Ba₄Mg₂PdCu (space group P6̄m2) by ML-r2SCAN+rVV10 => daylight through a 10 nm film 51.8 %